Machine-learning estimates, not calculations

Task: estimate the estimated HSE06 result for C_N-Ca_Si in β-N₄Si₃.
Answer: association energy for C_N[+] + Ca_Si[+] -> (C_N–Ca_Si)[2+] (positive = bound) 2.25 eV

Q: What does estimated HSE06 give for Li on Ga's site next to interstitial Cu in zinc-blende GaP (F-43m)?
A: The association energy for Li_Ga[2-] + Cuᵢ[+] -> (Li_Ga–Cuᵢ)[-] (positive = bound) is 1.37 eV.

Q: What does surrogate HSE06 give for F_O-Sc_Hf in zircon-type HfO₄Si?
A: The association energy for neutral pair from neutral constituents (positive = bound) is 6.44 eV.

Task: estimate the ML-predicted HSE06 result for As_Sc-Coᵢ in cubic O₃Sc₂ (Ia3̄) (remark: shallow levels aren't counted).
Answer: (5+/4+) CTL below the CBM 4.98 eV

Q: What does estimated HSE06 give for Be_Al-V_O in theta-Al₂O₃ (remark: shallow levels aren't counted)?
A: The (+/-) CTL above the VBM is 4.32 eV.

Task: estimate the ML-HSE06 result for In_Ga-Si_As in zinc-blende AsGa.
Answer: association energy for In_Ga[0] + Si_As[-] -> (In_Ga–Si_As)[-] (positive = bound) -0.04 eV

Task: estimate the ML-predicted HSE06 result for Ga on Si's site next to Sc on Si's site in diamond cubic Si (Fd-3m) (remark: shallow levels aren't counted).
Answer: (0/-) CTL above the VBM 0.74 eV

Task: estimate the ML-HSE06 result for Be_Si-Y_Si in quartz (O₂Si) (P3₂21).
Answer: association energy for EF at midgap (positive = bound) -0.48 eV

Task: estimate the ML-estimated HSE06 result for B on C's site next to Se on C's site in C (Fd-3m).
Answer: association energy for B_C[-] + Se_C[+] -> (B_C–Se_C)[0] (positive = bound) 1.67 eV

Q: What does surrogate HSE06 give for Cd_Ga-Zr_Ga in β-Ga₂O₃ (C2/m)?
A: The association energy for neutral pair from neutral constituents (positive = bound) is 3.8 eV.

Task: estimate the ML-estimated HSE06 result for C_Te-Cd_Zn in cubic TeZn (remark: shallow levels aren't counted).
Answer: (0/2-) CTL above the VBM 0.43 eV

Q: What does surrogate HSE06 give for Mn_Hf-Cᵢ in monoclinic HfO₂ (P2₁/c)?
A: The association energy for Mn_Hf[2-] + Cᵢ[0] -> (Mn_Hf–Cᵢ)[2-] (positive = bound) is 1.15 eV.

Q: What does ML-HSE06 give for Be_Sn-Sb_Sn in rutile O₂Sn (P4₂/mnm)?
A: The association energy for Be_Sn[-] + Sb_Sn[+] -> (Be_Sn–Sb_Sn)[0] (positive = bound) is 0.66 eV.

Q: What does ML-predicted HSE06 give for F_N-W_Ga in wurtzite GaN (P6₃mc) (remark: shallow levels aren't counted)?
A: The (5+/4+) CTL above the VBM is 0.34 eV.

Q: What does estimated r2SCAN give for diffusion of the Co_Si-V_Si complex in 4H-CSi (P6₃mc) (2- charge state)?
A: The migration barrier is 3.15 eV.

Q: What does ML-estimated HSE06 give for Ag on B's site next to As on B's site in cubic BAs (F-43m)?
A: The association energy for Ag_B[2-] + As_B[+] -> (Ag_B–As_B)[-] (positive = bound) is 0.84 eV.

Task: estimate the surrogate HSE06 result for Mn_In-Si_In in CuAu-type As₂GaIn (alloy in an ordered configuration).
Answer: association energy for Mn_In[-] + Si_In[+] -> (Mn_In–Si_In)[0] (positive = bound) 0.25 eV

Task: estimate the ML-HSE06 result for the complex formed by a substitutional copper impurity at the cerium site and a substitutional zinc impurity at the cerium site in cubic CeO2.
Answer: association energy for Cu_Ce[2+] + Zn_Ce[+] -> (Cu_Ce–Zn_Ce)[3+] (positive = bound) 0.73 eV

Task: estimate the estimated r2SCAN result for diffusion of the Zn_Zr-V_Zr complex in rock-salt NZr (Fm3̄m).
Answer: migration barrier 3.39 eV

Task: estimate the ML-predicted HSE06 result for B on In's site next to interstitial Be in zinc-blende InP (F-43m).
Answer: association energy for B_In[0] + Beᵢ[2+] -> (B_In–Beᵢ)[2+] (positive = bound) 0.45 eV

Q: What does estimated HSE06 give for C_O-Mo_La in rhombohedral perovskite AlLaO₃ (remark: shallow levels aren't counted)?
A: The (2-/3-) CTL above the VBM is 5 eV.

Q: What does surrogate HSE06 give for a Sn dopant on a Si site adjacent to the vanadium interstitial in N₂OSi₂ (Cmc2₁)?
A: The association energy for neutral pair from neutral constituents (positive = bound) is 1.54 eV.

Q: What does surrogate HSE06 give for N_O-S_O in rock-salt MgO?
A: The association energy for N_O[0] + S_O[0] -> (N_O–S_O)[0] (positive = bound) is 0.31 eV.

Task: estimate the ML-predicted HSE06 result for Ga on As's site next to interstitial Li in zinc-blende AlAs (F-43m).
Answer: association energy for Ga_As[-] + Liᵢ[+] -> (Ga_As–Liᵢ)[0] (positive = bound) 0.64 eV